A fitted model's guesses for possibly hypothetical materials (not first-principles results)

At the ML-HSE06 hybrid DFT level, NiCl2·6H2O (C2/m, no. 12) shows an electronic polarisability of 15.4 Å³ per formula unit.
At the ML-r2SCAN meta-GGA level, SrAgCu2Ge (Cmcm) shows a mean interband ε2 from 800 to 2500 nm of 31.7.
At the ML-r²SCAN+rVV10 with HSE06 band edges level, monoclinic Lu2SiO5(20-1) deposited on trigonal GaPO4(0001) shows a conduction offset (film less substrate) of 0.92 eV.
According to ML-r²SCAN+rVV10, bcc Li(100) covered by WC-type MoP(10-11) has a contact potential of 1.42 eV.